Neural-network predictions (not first-principles results).

[ML-r2SCAN] ordered Hf0.8Ti0.2C (I4/m) (remark: without LO-TO splitting): top zone-centre optical mode = 655 cm-1